TlCuZrS3 (thallium copper zirconium sulfide) (space group P2_1/m) by ML-DFT (r2SCAN) -> E(next same-spin CB) − E(lowest CB) 0.08 eV